According to ML-r2SCAN, Th5Ni6Ge5Pt4 (P4/mmm) has an interband contribution to ε2 at 0.75 eV of 36.3. At the ML-r2SCAN level, Dy2AlSe (Cmcm) shows an interband contribution to ε2 at 0.75 eV of 28.8. At the ML-r2SCAN level, Rh9Ca4Ge5 (R-3m) shows an interband contribution to ε2 at 0.75 eV of 46.9. According to ML-r2SCAN, Zn6V2TiZr6 (F-43m) has an interband contribution to ε2 at 0.75 eV of 44.6. At the ML-r2SCAN level, Mg5CuS6 (C2/m) shows an interband contribution to ε2 at 0.75 eV of 4.95. At the ML-r2SCAN level, ZrMg3 (Imm2) shows an interband contribution to ε2 at 0.75 eV of 45.3. At the ML-r2SCAN level, ORh8Ni4 (I4/mmm) shows an interband contribution to ε2 at 0.75 eV of 106. At the ML-r2SCAN level, MoAl5La6 (Cmmm) shows an interband contribution to ε2 at 0.75 eV of 36.8.